Estimates, from a fitted model

# ML-estimated average atomic volume [Å³]; ML-estimated θ_D [K]; ML-estimated melting point [K]; ML-estimated thermal conductivity [W/(m K)]
Cs6Co2O5 is 26.1 152 986 0.79
Lu7Pd3 is 24.2 172 1401 3.4
RbAlP2O7 is 13.30 496 1340 2.1
Sr3Y4O9 [R3] is 15.72 434 2432 2.5
C2S3O4Cl4 [C2/c] is 20.4 171 285 1.7
FeTbMoO6 is 13.19 392 1579 2.6
Ba8In4Cu3Cl5 is 32.6 178 970 7.6
Cr2Te2O7F2 [P-1] is 12.78 390 1282 3.4
Si3Pt5 is 15.01 279 1563 51
Eu0.94Gd0.06VO4 is 13.88 388 1843 4.3
LiLu(WO4)2 is 11.79 328 1536 3.1
Sr3AlN3 is 18.35 361 1561 2.1
AlBiSe3 is 26.9 184 1061 0.72
Mg3V6O11 is 10.53 582 2279 9
KLa(MoO4)2 is 14.85 314 1442 2.6
InIrO3F is 12.06 332 1440 5.0